Approximate values from a learned model for known or invented materials (not calculations).

## Rh4Ag2GaSi (P4/mmm)
ML-r²SCAN results
K: 193 GPa

## MgSnGe4 (Pmma)
ML-r²SCAN results
K: 57 GPa

## ScHf2B6 (P6/mmm)
ML-r²SCAN results
K: 235 GPa

## Li10Mg4O9 (P42/nmc)
ML-r²SCAN results
K: 97 GPa